Machine-learning estimates, not calculations

Task: estimate the ML-estimated HSE06 result for Ca substituting for Si paired with substitutional Mo on the Si sublattice in Si2N2O (Cmc21).
Answer: equilibrium binding energy at the valence band's top 0.31 eV

Task: estimate the ML-HSE06 result for the H_i-Li_i pair in α-Al2O3.
Answer: neutral complex dissociation energy 4.22 eV

Q: What does ML-predicted HSE06 give for a complex of C substituting for O and interstitial N in monoclinic ZrO2 (remark: shallow levels aren't counted)?
A: The transition level above valence band (+7/+5) is 0.97 eV.

Task: estimate the surrogate HSE06 result for an Y atom occupying a Hf site paired with an extra, interstitial Fe atom in HfZrO4 (Pc) (an ordered alloy) (remark: shallow levels aren't counted).
Answer: position of the +3/+2 level above the VBM 1.12 eV